{"formula": "β-(Al₀.₃₇₅Ga₀.₆₂₅)₂O₃/β-AlGaO₃ heterojunction (substrate: β-Al₀.₂₅Ga₁.₇₅O₃(010))", "xc": "an ML model of a dielectric-dependent hybrid + SOC", "remark": "this method failed a lab check", "conduction band offset of the second layer with respect to the first layer [eV]": 0.31}
{"formula": "monoclinic Ca₂Ni", "sg": "No. 13", "xc": "ML-optB86b-vdW", "E_form [eV atom⁻¹]": -0.03}
{"formula": "orthorhombic Gd₃SbO₇", "sg": "No. 63", "xc": "ML-r2SCAN", "static dielectric constant κ": 29.4}
{"formula": "rhombohedral LuBiO₃", "sg": "No. 161", "xc": "ML-r2SCAN", "κ_L (avg., isotopically pure, 300 K, r2SCAN-BTE) [W/(m K)]": 3.4}
{"formula": "film of cubic ScPd₃ (111) on tetragonal BaTiO₃ (100)", "xc": "ML-r²SCAN+rVV10 with HSE06 band edges", "remark": "this method failed a lab check", "n-SBH [eV]": 0.12}
{"formula": "hexagonal SmCo₃B₂", "sg": "No. 191", "xc": "ML-r2SCAN", "free-carrier plasma frequency [eV]": 3.26}
{"formula": "Ag (111)–single-layer GaTe interface", "xc": "ML-r²SCAN+rVV10", "unrelaxed work of adhesion [J/m²]": 0.62}
{"formula": "hexagonal La₂NbNi₃Be₁₂", "sg": "No. 191", "xc": "ML-r2SCAN", "electrical resistivity at 300 K [uOhm cm]": 27.9}